According to ML-RPBE, the (001) facet of Y₄PtAg₃ [Pmm2] has an adsorption energy of atomic hydrogen at the GGA-RPBE level of -0.47 eV.
At the ML-r2SCAN level, MgSO4·H2O [C2/c] (remark: without LO-TO splitting) shows a maximum zone-center phonon frequency (no LO-TO splitting) of 3380 cm-1.
At the ML-r2SCAN level, the Fe–Te antisite pair in K₄FeTe₃ [C2/c] (charge: 0) shows a defect formation energy E_form of a closely spaced antisite pair of 3.96 eV.
According to ML-r2SCAN, ReB3O8 [R32] (at 300 K) has a κ_lat without phonon-isotope scattering of 1.67 W m⁻¹ K⁻¹.
At the ML-r²SCAN+rVV10 level, the (001) facet of Ta₄MoMn₁₀ [Cmcm] shows a vacuum work function of 4.27 eV.
At the ML-HSE06 level, Ca3NF3 [Pm-3m] shows a predicted energy gap of 3.35 eV.
According to ML-r²SCAN+rVV10 with HSE06 band edges, Na₂O (110)/Al₅C₃N (0001) has a VBO (film relative to the substrate) of -2.20 eV.
According to ML-r2SCAN, the (110) facet of YZr₃N₅ [C2/m] has an ionization energy of 4.46 eV.
According to ML-r2SCAN, WRh₇ [Im3̄m] has an elastic shear modulus of 168 GPa.
According to ML-r2SCAN, KTl₃O₆ [C2/m] has a bulk modulus B of 56 GPa.
At the ML-r2SCAN level, amorphous Co75Zr9Fe11Al5 (remark: a learned potential made the glass; the modulus is about 15% above a fully relaxed glass's) shows a Young's modulus of 146 GPa.
According to ML-r2SCAN, Ba₃Sn₂O₇ [Cmc2₁] has an isotropic average of the lattice thermal conductivity tensor at 300 K without isotopic disorder (phonon Boltzmann equation, r2SCAN meta-GGA) of 2.88 W m⁻¹ K⁻¹.